Machine-learning estimates, not calculations

At the estimated hybrid DFT (HSE06) level, Y at the Zn position paired with C in an interstitial position (Y<sub>Zn</sub>–C<sub>i</sub>) in ZnSe (remark: shallow levels aren't counted) shows a transition level above valence band (+3/+2) of 0.03 eV.
At the ML-predicted hybrid DFT (HSE06) level, C at the B position paired with Ga at the N position (C<sub>B</sub>–Ga<sub>N</sub>) in cubic BN (remark: shallow levels aren't counted) shows a transition level above valence band (+1/0) of 2.2 eV.
At the ML-hybrid DFT (HSE06) level, K at the In position paired with K in an interstitial position (K<sub>In</sub>–K<sub>i</sub>) in InGaZnO<sub>4</sub> [#10] (compositionally ordered alloy) (remark: shallow levels aren't counted) shows a transition level above valence band (0/-1) of 0.7 eV.
According to estimated hybrid DFT (HSE06), Bi at the C position paired with C on the Si site (Bi<sub>C</sub>–C<sub>Si</sub>) in 3C-SiC [#216] (remark: shallow levels aren't counted) has a transition level above valence band (+2/+1) of 0.43 eV.
At the ML-estimated hybrid DFT (HSE06) level, F at the As position paired with Na in an interstitial position (F<sub>As</sub>–Na<sub>i</sub>) in CuAu-type In<sub>0.5</sub>Ga<sub>0.5</sub>As (compositionally ordered alloy) (remark: shallow levels aren't counted) shows a transition level above valence band (+3/+1) of 0.08 eV.
According to ML-estimated hybrid DFT (HSE06), C in an interstitial position paired with F in an interstitial position (C<sub>i</sub>–F<sub>i</sub>) in hafnon (HfSiO<sub>4</sub>) (remark: shallow levels aren't counted) has a transition level above valence band (+3/+1) of 2.97 eV.
At the ML-predicted hybrid DFT (HSE06) level, As at the O position paired with Sr at the Si position (As<sub>O</sub>–Sr<sub>Si</sub>) in α-quartz SiO<sub>2</sub> [#154] (remark: shallow levels aren't counted) shows a transition level above valence band (+1/0) of 3.2 eV.
According to surrogate hybrid DFT (HSE06), Al at the Hf position paired with Na in an interstitial position (Al<sub>Hf</sub>–Na<sub>i</sub>) in monoclinic HfO<sub>2</sub> [#14] (remark: shallow levels aren't counted) has a transition level above valence band (+1/0) of 0.62 eV.
According to ML-estimated hybrid DFT (HSE06), Nb at the Zr position paired with Ti at the Zr position (Nb<sub>Zr</sub>–Ti<sub>Zr</sub>) in baddeleyite (ZrO<sub>2</sub>) (remark: shallow levels aren't counted) has a transition level above valence band (0/-1) of 4 eV.
At the ML-predicted hybrid DFT (HSE06) level, Mg at the Al position paired with Ti at the Al position (Mg<sub>Al</sub>–Ti<sub>Al</sub>) in theta-Al<sub>2</sub>O<sub>3</sub> [#12] (remark: shallow levels aren't counted) shows a transition level above valence band (0/-1) of 4.24 eV.
At the estimated hybrid DFT (HSE06) level, F on O's site next to interstitial Co in bixbyite In2O3 [Ia-3] (remark: shallow levels aren't counted) shows a transition level above valence band (+3/+2) of 1.52 eV.
According to ML-hybrid DFT (HSE06), B at the W position paired with O at the Se position (B<sub>W</sub>–O<sub>Se</sub>) in 2H-WSe<sub>2</sub> [#194] (remark: shallow levels aren't counted) has a transition level above valence band (0/-1) of 0.21 eV.
At the estimated hybrid DFT (HSE06) level, a Pd substitutional paired with Na in an interstitial position (Pd<sub>Si</sub>–Na<sub>i</sub>) in Si (remark: shallow levels aren't counted) shows a transition level above valence band (0/-1) of 0.94 eV.